Machine-learning estimates, not calculations

When Si on O's site next to interstitial O in monoclinic ZrO2 [P21/c] is calculated with ML-HSE06 (remark: shallow levels aren't counted), the -2/-4 ionization level above the VBM is 4.11 eV.
We ran ML-DFT-HSE06 on a defect pair of W replacing Hf and vanadium at an interstitial site in o-HfO2 [Pca2_1] (remark: shallow levels aren't counted) and found that its transition level above valence band (-4/-5) is 5.62 eV.
We ran estimated HSE06 on a complex of a C_Ge substitution and tin substituting for germanium in quartz-type GeO2 (remark: shallow levels aren't counted) and found that its E(+1/0) − E_VBM is 0.79 eV.
We ran estimated HSE06 on K on Zn's site next to Sn on Ga's site in InGaZnO4 [P2/m] (an ordered alloy) (remark: shallow levels aren't counted) and found that its ε(+1/0) − E_V is 0.44 eV.
When a single Ba atom replacing Mo in the first coordination shell of N occupying one S site in bulk 2H-MoS2 is calculated with ML-predicted HSE06 (remark: shallow levels aren't counted), the transition level for -2/-3 relative to the VBM is 1.42 eV.
When a complex of silicon on the indium site and an iron interstitial in bixbyite In2O3 is calculated with estimated HSE06 (remark: shallow levels aren't counted), the +3/+2 level relative to the VBM is 1.77 eV.
We ran estimated HSE06 on the W-on-Ga substitution immediately neighbouring the Be_i defect in wurtzite GaN [P63mc] (remark: shallow levels aren't counted) and found that its (+5/+4) level measured from the valence band maximum is 0.47 eV.
We ran surrogate HSE06 on a complex of a Na_Ga substitution and Na substituting for Ga in zinc-blende GaP (remark: shallow levels aren't counted) and found that its transition level above valence band (-2/-3) is 1 eV.
We ran estimated HSE06 on As at a B site next to a B_N substitution in bulk hexagonal BN (remark: shallow levels aren't counted) and found that its thermodynamic charge transition level (+2/+1) from the valence band is 0.79 eV.
When the nearest-neighbour configuration of Cu at a site normally held by Si and K substituting for C in 4H-SiC is calculated with ML-predicted HSE06 (remark: shallow levels aren't counted), the (+2/+1) level measured from the valence band maximum is 0.6 eV.
When Hf on Zn's site next to Sn on Zn's site in wurtzite ZnO [P63mc] is calculated with surrogate HSE06 (remark: shallow levels aren't counted), the (+3/+2) level measured from the valence band maximum is 1.59 eV.
When P on O's site next to Y on Si's site in α-quartz SiO2 is calculated with surrogate HSE06 (remark: shallow levels aren't counted), the energy of the +4/+3 transition above the valence band top is 0.72 eV.
We ran surrogate HSE06 on a vacant O site beside As at an O site in monoclinic Ga2O3 (remark: shallow levels aren't counted) and found that its +7/+5 level, VBM-referenced is 0.45 eV.
We ran ML-estimated HSE06 on silicon on the zinc site beside an O_Se substitution in cubic ZnSe (remark: shallow levels aren't counted) and found that its +2/0 charge-state transition energy above the VBM is 1.8 eV.
We ran ML-HSE06 on the Zr_Si-V_O pair in hafnon, HfSiO4 (remark: shallow levels aren't counted) and found that its transition level above valence band (-2/-3) is 6.74 eV.
We ran ML-HSE06 on a complex of As occupying one Si site and a single Co interstitial at nearest-neighbour separation in silicon (remark: shallow levels aren't counted) and found that its +1/0 level relative to the VBM is 0.85 eV.
When the Ca_W-Ti_W pair in bulk 2H-WSe2 is calculated with ML-HSE06 (remark: shallow levels aren't counted), the transition level above valence band (-2/-3) is 1.34 eV.
We ran ML-predicted HSE06 on a nearest-neighbor pair of Na substituting for Ga and Al substituting for Ga in CuAu-I ordered InGaAs2 [P-4m2] (an ordered alloy) (remark: shallow levels aren't counted) and found that its thermodynamic charge transition level (0/-1) from the valence band is 0.11 eV.
When a Cr_i interstitial beside Sn on the Al site in α-Al2O3 is calculated with ML-estimated HSE06 (remark: shallow levels aren't counted), the transition level above valence band (+3/+2) is 2.93 eV.
We ran ML-predicted HSE on F on O's site next to interstitial vanadium (V, which isn't a vacancy) in Si2N2O [Cmc21] (remark: shallow levels aren't counted) and found that its transition level above valence band (+1/0) is 3.35 eV.
We ran estimated HSE06 on the nearest-neighbour pair of Na occupying one Hf site and substitutional Cu on the Zr site in Hf0.5Zr0.5O2 in hafnia's polar orthorhombic form, with Hf and Zr in alternate (001) planes (remark: shallow levels aren't counted) and found that its -2/-4 level, VBM-referenced is 1.94 eV.
When Y substituting for Zn paired with interstitial Mn in zinc-blende ZnS [F-43m] is calculated with ML-HSE06 (remark: shallow levels aren't counted), the +2/+1 charge-state transition energy above the VBM is 2.12 eV.
When a F_i interstitial beside boron on the strontium site in tetragonal SrTiO3 is calculated with ML-HSE06 (remark: shallow levels aren't counted), the +2/+1 level relative to the VBM is 0.5 eV.
We ran surrogate HSE06 on the Ru_Si-Cu_i pair in SiGe, ordered as zinc blende (the real alloy is random) (remark: shallow levels aren't counted) and found that its position of the 0/-1 level above the VBM is 0.97 eV.